Compound  Symmetry  Method  Result
CsKIn2Sb8  P2  ML-r²SCAN+rVV10 shifted to the HSE06 gap  long-wavelength refractive index 3.33
C8H18BrNO2HfZn  P-1  ML-r²SCAN+rVV10 shifted to the HSE06 gap  energy at which direct absorption first reaches 1 per micrometre 5.18 eV
CaRh2O4  Fd-3m  ML-r²SCAN  predicted E_g (direct) 1.67 eV
Sr3ZrNb4O15  P4bm  ML-r²SCAN  density-of-states mass of conduction electrons 1.39 m_e